# ML estimates for known or invented materials

## Sc3TaMo4W4 (Cmme, no. 67)
ML-DFT-r2SCAN results
cohesive energy with spin-orbit coupling: 6.06 eV/atom